Na in Al at 800 K was studied in ML-DFT-r2SCAN, where its free energy of segregation to grain boundaries equals -0.76 eV. Within ML-DFT-r2SCAN, Ca2InGa [P4/mmm] is found to have a plasma frequency of 6.12 eV. the MgS/SiGe (Ge content 68.75%) interface, (110) orientation, at the in-plane lattice constant of Ge was studied in ML-HSE06+SOC (remark: this method failed a lab check), where its hole barrier from the first layer into the second equals -2.48 eV. monoclinic Sr2CuPtO6 [P2_1/c, No. 14] was studied in ML-DFT-r2SCAN, where its bulk modulus equals 135 GPa. amorphous As31Ge8Si11Se50 was studied in ML-r2SCAN+D3 (remark: a learned potential made the glass), where its formation energy equals -0.13 eV/atom. monoclinic NaCd2AlSe4 [Pc, No. 7] was studied in ML-r2SCAN+rVV10, where its hole mass equals 1.32 m_e. Within ML-r2SCAN+rVV10, Pd(111) deposited on LiAlO2(100) (remark: this method failed a lab check) is found to have a work of separation of 0.72 J/m². Within ML-DFT-r2SCAN, the NiCr/a-Al2O3 interface (remark: a learned potential made the glass; this method failed a lab check) is found to have an effective work function of 4.31 eV.